Predictions of a model fitted to DFT for known or invented materials (not calculations).

With ML-r2SCAN, we obtain for Ta8Ti6Nb9Al3Zn (Cm, No. 8) a plasma energy ħω_p of 3.04 eV.
With ML-r2SCAN, we obtain for Rh3IrCu4 (P4/mmm) a plasma energy ħω_p of 5.38 eV.
With ML-r2SCAN, we obtain for Gd2CoAl4Sn2 (I4/mmm) a plasma energy ħω_p of 2.88 eV.
With ML-r2SCAN, we obtain for VOsRh4 (Cmmm, No. 65) a plasma energy ħω_p of 5.64 eV.
Calculations on BiMo2O7 (P21/m, No. 11) with ML-r2SCAN yield a plasma energy ħω_p of 2.00 eV.
Calculations on Mg3Co2Ga (Fd-3m, No. 227) with ML-r2SCAN yield a plasma energy ħω_p of 2.17 eV.
With ML-r2SCAN, we obtain for CaIr2In3 (Cmcm, No. 63) a plasma energy ħω_p of 3.72 eV.
Calculations on Mg3RhAg2 (P4/mmm) with ML-r2SCAN yield a plasma energy ħω_p of 6.21 eV.
Calculations on LaNi4 (I4/mmm, No. 139) with ML-r2SCAN yield a plasma energy ħω_p of 3.28 eV.
With ML-r²SCAN+rVV10, we obtain for La4GeSbS2 (P2/m, No. 10) a plasma energy ħω_p of 3.09 eV.
Calculations on Ca3La6Ga2Co3Pd (I4/mmm, No. 139) with ML-r2SCAN yield a plasma energy ħω_p of 2.18 eV.
Calculations on Y14Zn2Fe17N11 (I4/mmm, No. 139) with ML-r2SCAN yield a Drude plasma frequency calculated with r2SCAN of 1.87 eV.
Calculations on CuGa2Si2 (P-3m1) with ML-r2SCAN yield a plasma energy ħω_p of 6.41 eV.
Calculations on Ti3Nb2Ga2 (R-3m) with ML-r2SCAN yield a plasma energy ħω_p of 2.67 eV.
Calculations on Zr19Zn9HN11 (P-3m1, No. 164) with ML-r2SCAN yield a plasma energy ħω_p of 2.42 eV.
With ML-r2SCAN, we obtain for Pd4Au4Cd (I4/mmm, No. 139) a plasma energy ħω_p of 5.99 eV.
With ML-r2SCAN, we obtain for Ca3Y2Sb3O14 (C2/m) a plasma energy ħω_p of 0.69 eV.
With ML-r²SCAN+rVV10, we obtain for Sr4ZnGa (P4/mmm) a plasma energy ħω_p of 3.26 eV.
Calculations on Sb3InS (Cmcm, No. 63) with ML-r2SCAN yield a plasma energy ħω_p of 1.87 eV.
Calculations on Y3Ti12Nb3N16 (I4/m, No. 87) with ML-r2SCAN yield a plasma energy ħω_p of 3.76 eV.
Calculations on Sc12Tl2BBr9F6 (C2/m, No. 12) with ML-r2SCAN yield a plasma energy ħω_p of 1.40 eV.
Calculations on Ba4Sn8Ir5Pd15 (Pnn2) with ML-r2SCAN yield a plasma energy ħω_p of 2.32 eV.
With ML-r2SCAN, we obtain for Y2Zn6Ga (P-3m1) a plasma energy ħω_p of 4.77 eV.
With ML-r2SCAN, we obtain for V2Fe2Co2GeSb (P-4m2, No. 115) a plasma energy ħω_p of 2.40 eV.
With ML-r²SCAN+rVV10, we obtain for Sr2NiPt (P-3m1, No. 164) a plasma energy ħω_p of 2.61 eV.
Calculations on La2Zn5Al3 (Ibam) with ML-r2SCAN yield a plasma energy ħω_p of 4.24 eV.
Calculations on ZrZnCa5 (P4/mmm, No. 123) with ML-r2SCAN yield a plasma energy ħω_p of 2.20 eV.
With ML-r2SCAN, we obtain for Ba6As12IrRh2 (P21) a plasma energy ħω_p of 1.64 eV.
Calculations on YV4Al (P-6m2, No. 187) with ML-r2SCAN yield a plasma energy ħω_p of 2.03 eV.
Calculations on ZrPt9Zn2 (P4/mmm) with ML-r2SCAN yield a plasma energy ħω_p of 4.44 eV.
Calculations on Hf9Mg2Sc6In16Ga4 (I4mm, No. 107) with ML-r2SCAN yield a plasma energy ħω_p of 2.83 eV.
With ML-r²SCAN+rVV10, we obtain for Y3AlC3 (Pmma, No. 51) a plasma energy ħω_p of 3.26 eV.